formula	space group	case	functional	result
Ag3SbSe4	Pmn21	(010) face, from the bulk band edges	ML-HSE06	valence band maximum below the vacuum level 5.8 eV
Ca6HoIn(BO3)6	P-1	-	ML-r2SCAN	hole effective mass mh* 11 m₀